| Formula | Functional | Remark | Conduction band step from the substrate to the film [eV] |
|---|---|---|---|
| Ibam Ba2ZnAs2(110) on Pm-3m CsPbF3(110) | ML-r2SCAN+rVV10 with HSE06 band edges | - | 0.28 |
| F-43m CdTe(110) on Pa-3 RuTe2(100) | ML-r2SCAN+rVV10 with HSE06 band edges | - | 0.72 |
| P63/mmc ScAl3C3(0001) on P4/nmm LiOH(001) | ML-r2SCAN+rVV10 with HSE06 band edges | - | 0.22 |
| NdAlO₃(112̄0)/MnO₂(110) | ML-r2SCAN+rVV10 with HSE06 band edges | 4f levels left out | 3.40 |
| Ba₂HfS₄(001)/AlF₃(112̄0) | ML-r2SCAN+rVV10 with HSE06 band edges | - | -3.00 |
| NaBr(100)/HgCdTe₂(001) [zincblende (100)] | ML-r2SCAN+rVV10 with HSE06 band edges | - | 2.77 |
| LiBr(100)/CaMg₂Bi₂(0001) | ML-r2SCAN+rVV10 with HSE06 band edges | - | 1.20 |
| I4mm Pb2ZrTiO6(110) [perovskite (100)] on F-43m ZnTe(100) | ML-r2SCAN+rVV10 with HSE06 band edges | - | -0.10 |
| AlF₃(101̄4)/Ca₂Nb₂O₇(110) | ML-r2SCAN+rVV10 with HSE06 band edges | - | 2.90 |
| MgS(100)/TaON(100) | ML-r2SCAN+rVV10 with HSE06 band edges | - | 1.48 |
| CsS(010)/NaI(110) | ML-r2SCAN+rVV10 with HSE06 band edges | - | -0.42 |
| CdP₂(100)/CaSe(100) | ML-r2SCAN+rVV10 with HSE06 band edges | - | -0.04 |